The following values are all machine-learning estimates of the named functional's results, rather than calculations or measurements. Some random noise has been added.

Next is an overlayer of Ir(111) on BaO-ended BaSnO3(001) (cubic perovskite structure) with C at an areal density of 2.0 nm^-2 at the buried interface (remark: not checked against measurements), where surrogate r2SCAN puts the work of adhesion (energy per area to part the interface into relaxed surfaces, leaving the impurity where the energy is lower) at 1.2 J/m².
The neutral binding energy (referenced to the two isolated neutral defects, positive if pairing is favoured) for a pair of adjacent defects in Cu2O comprising Ta on the Cu sublattice and one Fe atom in an interstitial position, according to surrogate HSE06, is 2.06 eV.
For the segregation energy (energy change on moving the dopant from inside the semiconductor to its most stable interface site) for one Pd atom in an interstitial position in the interfacial region of Hf2Cu/SiGe(110) (remark: an idealized interface), the surrogate r2SCAN value is about -1.94 eV.
Question: For the Na_Hf substitutional defect adjacent to substitutional Au on the Si site in hafnon, HfSiO4 (remark: all defects neutral), what is the defect-pair binding energy in surrogate HSE06? Answer: 1.1 eV.
At the surrogate HSE06 level, the binding energy (drop in energy from two distant neutral defects to one neutral pair) for the Ta-on-Ge substitution as a nearest neighbour of one Cu atom in place of a host Si atom in SiGe is 2.24 eV.
The surrogate HSE06 number for the neutral binding energy (referenced to the two isolated neutral defects, positive if pairing is favoured) of Ta substituting for Ge and Ta substituting for Si on neighbouring sites in SiGe (F-43m) is about 1.9 eV.
For the relaxed work of adhesion of the Al3Sc(111)/SiC(11-20) (4H structure) boundary decorated with Mn at 0.44 monolayer coverage (remark: not checked against measurements), surrogate r2SCAN yields 2.95 J/m2.
The defect-defect binding energy for a vacancy left by a missing Si atom and Se occupying one Ge site in adjacent positions in the SiGe (F-43m) lattice (remark: all defects neutral), according to surrogate HSE06, is 2.3 eV.
With surrogate r2SCAN, the interface segregation energy (referenced to the dopant inside the semiconductor, negative if the best interface site attracts it) for the Fe interstitial placed at the La-on-Si(111) interface (remark: an idealized interface) is -1.9 eV.
